Machine-learning estimates, not calculations

Task: estimate the estimated r2SCAN+rVV10 result for hexagonal ScTe(10-10) covered by orthorhombic PtSi(101).
Answer: work of separation 1.26 J/m²

Task: estimate the estimated r2SCAN+rVV10 result for the Rh(001)–Ta2O5(110) (B-type pentoxide structure) interface (remark: this method failed a lab check: a work of adhesion's change between two substrates).
Answer: work of separation 1.52 J/m²

Task: estimate the estimated r2SCAN+rVV10 result for cubic TaC(100) covered by hexagonal Hf(10-11).
Answer: work of separation 3.8 J/m²

Q: What does estimated r2SCAN+rVV10 give for Mg(0001) on LaAlO3(11−20) (rhombohedral perovskite structure) (remark: this method failed a lab check: a work of adhesion's change between two substrates)?
A: The work of separation is 0.91 J/m².

Task: estimate the estimated r2SCAN+rVV10 result for tetragonal TiGa3(001) covered by hexagonal Be(0001).
Answer: work of separation 3.16 J/m²

Task: estimate the estimated r2SCAN+rVV10 result for R-3m Bi2Te2Se(0001) on P21/m PbTi3O7(100).
Answer: work of separation 0.28 J/m²

Q: What does estimated r2SCAN+rVV10 give for hexagonal Ti3Se4(10-10) covered by orthorhombic CuSe2(010)?
A: The work of separation is 1.42 J/m².

Q: What does estimated r2SCAN+rVV10 give for trigonal BaMg2P2(10-11) covered by hexagonal BN(0001)?
A: The work of separation is 0.34 J/m².

Q: What does estimated r2SCAN+rVV10 give for Ag(111) on Si-ended Mo5Si3(110) (W5Si3 structure) (remark: this method has passed no lab check, and failed one on pairs that react)?
A: The work of separation is 2.04 J/m².

Task: estimate the estimated r2SCAN+rVV10 result for the Cd(0001)–InTaO4(010) (wolframite structure) interface (remark: this method failed a lab check: a work of adhesion's change between two substrates).
Answer: work of separation 0.75 J/m²

Task: estimate the estimated r2SCAN+rVV10 result for P4/mmm FePt(001) on Cmce CoGe2(111).
Answer: work of separation 4 J/m²

Q: What does estimated r2SCAN+rVV10 give for P63/mmc Tl(0001) on R-3m MgAl2Se4(0001) (remark: this method failed a lab check: work of separation)?
A: The work of separation is 0.34 J/m².

Task: estimate the estimated r2SCAN+rVV10 result for Fd-3m PrMg2(100) on Fm-3m BaS(100) (remark: this method failed a lab check: work of separation).
Answer: work of separation 0.91 J/m²

Q: What does estimated r2SCAN+rVV10 give for cubic CdS(110) covered by hexagonal InN(11-20)?
A: The work of separation is 0.95 J/m².

Task: estimate the estimated r2SCAN+rVV10 result for orthorhombic CaPtO3(001) covered by tetragonal ZrH2(101) (remark: this method failed a lab check: work of separation).
Answer: work of separation 2.82 J/m²

Task: estimate the estimated r2SCAN+rVV10 result for Pm-3n W(110) on Pm-3m YPd3(110).
Answer: work of separation 4.47 J/m²